Estimates, from a fitted model

For each compound: ML-estimated band-gap energy [electron volts]; ML-estimated bulk modulus [GPa]; ML-estimated Debye temperature θ_D [K]
Cu1.96Bi0.04O 2.23 110 180
Sr3PN 1.31 56 330
Eu0.94Sr0.06Zn2Sb2 0.45 44 200
Al0.1Cd0.9Sb0.05O0.95 2.29 120 300
Ca2GeS4 2.96 44 310
iron pernitride (FeN2) 1.28 230 760
Rb6Hf2Cd3Te8O28 3.73 44 260
Ag2Tl0.5In0.5GaS4 2.13 54 220
Sr2Ca2B4O10 6.26 80 460
Sr8.007Ge2.043Bi7.899Tl0.05Se24 0.71 41 190
Mn2SO 2.76 80 340
SnGe2F12 7.20 19 260
K2.8Rb0.2TbCl6 6.20 17 190
Cs4HgSe3.8S0.2HO0.5 1.78 15 110
SrMn1.8Zn0.2Sb2 (P-3m1) 0.64 40 230
KLi7As4O14 5.30 46 430
ordered Si0.75Ge0.25Se 1.58 24 210
Ca0.4Ba1.6TbSbO6 4.19 140 450
Sc2S0.3O2.7 4.54 170 630
YbP0.01As0.99O4 4.18 130 420
NaCoN3O6 2.55 30 310
ZnTeMo2O9 3.30 49 300
CsSmSnSe4 1.97 20 150
KVP2S6 1.69 20 220
Co3Ga2Se2 0.60 90 320
ZnH18W3C4N18 3.47 24 300
CsNi2TeS6 1.38 27 220
Cd0.91Zn0.09Te 1.57 42 160
SrCdGeSe4 2.45 35 200
SnBr1.56F0.44 3.21 19 130
BrAg4ClO4 (Pnma) 2.67 39 160
K2NaVS4 2.22 20 220